Surrogate-model predictions

surrogate r2SCAN+rVV10 predicts that TiRe(111) grown on NiSb(10-11) has a work per unit area to separate the interface into two free surfaces of 4 J/m2.
surrogate r2SCAN+rVV10 gives R-3m B6As(01-12) on Pmc21 AlGaN2(010) [wurtzite (10-10)] a work per unit area to separate the interface into two free surfaces of 3 J/m2.
surrogate r2SCAN+rVV10 gives TbZn(100) grown on BaTiF₆(11-20) (remark: this method failed a lab check: work of separation) a work per unit area to separate the interface into two free surfaces of 1.7 J/m2.
surrogate r2SCAN+rVV10 predicts that Fm-3m Ag(110) on P63/mmc Zr(0001) has a work per unit area to separate the interface into two free surfaces of 2.9 J/m2.
surrogate r2SCAN+rVV10 gives GaAs(110) grown on KMgF₃(100) a work per unit area to separate the interface into two free surfaces of 0.3 J/m2.
surrogate r2SCAN+rVV10 gives Nb₃B₂(100) grown on CrSi₂(10-10) (remark: this method failed a lab check: work of separation) a work per unit area to separate the interface into two free surfaces of 5.5 J/m2.
surrogate r2SCAN+rVV10 predicts that Pm-3m PdCu3(111) on P-6m2 MoP(0001) has a work per unit area to separate the interface into two free surfaces of 4 J/m2.
surrogate r2SCAN+rVV10 gives Au(111)/LaAlO₃(10−10) (rhombohedral perovskite structure) (remark: this method failed a lab check: a work of adhesion's change between two substrates) a reversible work per unit area to separate the interface into two free surfaces of 0.7 J/m2.
surrogate r2SCAN+rVV10 predicts that ZnSnAs₂(110) grown on ZnCr₂O₄(110) has a work per unit area to separate the interface into two free surfaces of 1.3 J/m2.
surrogate r2SCAN+rVV10 gives ScSe(100) grown on Tb₂O₂Te(103) (remark: this method failed a lab check: work of separation) a work per unit area to separate the interface into two free surfaces of 0.9 J/m2.
surrogate r2SCAN+rVV10 gives P-62m TaN(10-10) on P-62m CaP(10-10) (remark: this method failed a lab check: work of separation) a work per unit area to separate the interface into two free surfaces of 2.9 J/m2.
surrogate r2SCAN+rVV10 predicts that Cr(110) grown on NbRuSb(110) (remark: this method failed a lab check: work of separation) has a work per unit area to separate the interface into two free surfaces of 3.7 J/m2.